Estimated by a model fitted to DFT

HfRu(111) [Pm-3m] grown on ErMg(110) [Pm-3m] was studied in surrogate r2SCAN+rVV10, where its W_sep equals 3.5 J/m^2.
Within surrogate r2SCAN+rVV10, Cmc21 WP2(021) on Fm-3m Mg2Si(111) (remark: this method failed a lab check: work of separation) is found to have a W_sep of 1.2 J/m^2.